Learned estimates of DFT results.

When melt-quenched amorphous LaAlSiTaOx (La:Al:Si:Ta = 37:35:14:14) is calculated with an ML model of a learned potential, the volumetric mass density is 5.13 g/cm3.

We ran an ML model of a learned potential on melt-quenched amorphous Ge-Sc-Ta-O-N (cation ratio Ge:Sc:Ta = 75:17:8, N/(N+O) = 0.06) and found that its volumetric mass density is 3.93 g/cm3.

We ran an ML model of a learned potential on melt-quenched amorphous AlSrSiOx (Al:Sr:Si = 68:24:8) and found that its volumetric mass density is 3.25 g/cm3.

When melt-quenched amorphous Ge–As–S (16 at.% Ge, 26 at.% As and 58 at.% S) is calculated with an ML model of a learned potential, the volumetric mass density is 2.87 g/cm3.

We ran an ML model of a learned potential on melt-quenched amorphous LaAlSiOx (La:Al:Si = 41:38:21) and found that its volumetric mass density is 4.40 g/cm3.

We ran an ML model of a learned potential on amorphous As oxynitride with 35% N and found that its volumetric mass density is 3.96 g/cm3.

When melt-quenched amorphous SiLaAlOx (Si:La:Al = 40:32:28) is calculated with an ML model of a learned potential, the volumetric mass density is 3.90 g/cm3.

When melt-quenched amorphous TiAlSiOx (Ti:Al:Si = 42:34:24) is calculated with an ML model of a learned potential, the volumetric mass density is 3.21 g/cm3.